cubic ZnRhRu2(110) slab (space group No. 225) | ML-r2SCAN meta-GGA | vacuum work function: 4.80 eV
amorphous Mg14Si9Te69Se8 | ML-r2SCAN meta-GGA (remark: a learned potential made the glass) | static dielectric constant ε_0: 21.1
trigonal DyCu2Sn2Au (space group No. 164) | ML-r2SCAN meta-GGA | G: 29.4 GPa
tantalum-germanium-selenium glass (32 at.% Ta, 45 at.% Ge and 23 at.% Se) | ML-r²SCAN+rVV10 (remark: a learned potential made the glass) | formation energy: -0.21 eV per atom